# Machine-learning estimates for materials that may not exist (not first-principles results)

[ML-HSE06 with spin–orbit coupling] junction between InₓGa₁₋ₓP (x = 0.3125) and In₀.₃₁₂₅Ga₀.₆₈₇₅As₀.₅P₀.₅, pseudomorphic on Ge(110) (remark: this method failed a lab check): conduction band lineup (In₀.₃₁₂₅Ga₀.₆₈₇₅As₀.₅P₀.₅ measured from In₀.₃₁₂₅Ga₀.₆₈₇₅P) = -0.2 eV
[ML-HSE06 with spin–orbit coupling] In0.5625Al0.125Ga0.3125As/InAs on InAs(001) (remark: this method failed a lab check): conduction band lineup (InAs measured from In₀.₅₆₂₅Al₀.₁₂₅Ga₀.₃₁₂₅As) = -0.2 eV
[ML-HSE06 with spin–orbit coupling] junction between GaAs₁₋ₓPₓ (x = 0.0625) and AlAs₁₋ₓSbₓ (x = 0.4375), pseudomorphic on InP(001) (remark: this method failed a lab check): conduction band lineup (AlAs₀.₅₆₂₅Sb₀.₄₃₇₅ measured from GaAs₀.₉₃₇₅P₀.₀₆₂₅) = 0.6 eV
[ML-HSE06 with spin–orbit coupling] junction between InₓAl₁₋ₓAs (x = 0.5625) and Hg₀.₄₃₇₅Zn₀.₂₅Mg₀.₃₁₂₅S₀.₅Se₀.₅, pseudomorphic on AlP(001) (remark: this method failed a lab check): conduction band lineup (Hg₀.₄₃₇₅Zn₀.₂₅Mg₀.₃₁₂₅S₀.₅Se₀.₅ measured from In₀.₅₆₂₅Al₀.₄₃₇₅As) = -0.6 eV
[ML-HSE06 with spin–orbit coupling] junction between GaAs₁₋ₓSbₓ (x = 0.3125) and aluminum phosphide, pseudomorphic on GaAs(001) (remark: this method failed a lab check): conduction band lineup (AlP measured from GaAs₀.₆₈₇₅Sb₀.₃₁₂₅) = -0.4 eV
[ML-HSE06 with spin–orbit coupling] junction between In₀.₆₈₇₅Al₀.₃₁₂₅As₀.₆₈₇₅Sb₀.₃₁₂₅ and AlₓGa₁₋ₓSb (x = 0.4375), pseudomorphic on In₀.₂₅Al₀.₇₅As(001) (remark: this method failed a lab check): conduction band lineup (Al₀.₄₃₇₅Ga₀.₅₆₂₅Sb measured from In₀.₆₈₇₅Al₀.₃₁₂₅As₀.₆₈₇₅Sb₀.₃₁₂₅) = 0.4 eV
[ML-HSE06 with spin–orbit coupling] ZnSe0.3125Te0.6875/Hg0.5Zn0.375Cd0.125Se on AlAs0.5625Sb0.4375(001) (remark: this method failed a lab check): conduction band lineup (Hg₀.₅Zn₀.₃₇₅Cd₀.₁₂₅Se measured from ZnSe₀.₃₁₂₅Te₀.₆₈₇₅) = -1.5 eV
[ML-HSE06 with spin–orbit coupling] GaAs0.5P0.5/AlAs on InP(001) (remark: this method failed a lab check): conduction band lineup (AlAs measured from GaAs₀.₅P₀.₅) = 0.1 eV
[ML-HSE06 with spin–orbit coupling] InAs/In0.0625Al0.4375Ga0.5As on Al0.375Ga0.625P(110) (remark: this method failed a lab check): conduction band lineup (In₀.₀₆₂₅Al₀.₄₃₇₅Ga₀.₅As measured from InAs) = 0.9 eV
[ML-HSE06 with spin–orbit coupling] In0.6875Al0.3125P/In0.0625Al0.375Ga0.5625As on Ge(110) (remark: this method failed a lab check): conduction band lineup (In₀.₀₆₂₅Al₀.₃₇₅Ga₀.₅₆₂₅As measured from In₀.₆₈₇₅Al₀.₃₁₂₅P) = 0.1 eV
[ML-HSE06 with spin–orbit coupling] junction between cadmium telluride and Hg₀.₅Mg₀.₅Se₀.₁₂₅Te₀.₈₇₅, pseudomorphic on CdTe(001) (remark: this method failed a lab check): conduction band lineup (Hg₀.₅Mg₀.₅Se₀.₁₂₅Te₀.₈₇₅ measured from CdTe) = -0.3 eV
[ML-HSE06 with spin–orbit coupling] junction between AlAs₁₋ₓSbₓ (x = 0.9375) and In₀.₆₈₇₅Ga₀.₃₁₂₅As₀.₃₁₂₅P₀.₆₈₇₅, pseudomorphic on GaSb(110) (remark: this method failed a lab check): conduction band lineup (In₀.₆₈₇₅Ga₀.₃₁₂₅As₀.₃₁₂₅P₀.₆₈₇₅ measured from AlAs₀.₀₆₂₅Sb₀.₉₃₇₅) = -1.3 eV